Machine-learning estimates, not calculations

{"formula": "YF3", "sg": "Pnma", "case": "vacancy-mediated Br_F (V_F partner) in the -1 charge state, orthorhombic", "xc": "surrogate r2SCAN", "kinetic barrier to long-range diffusion [eV]": 2.16}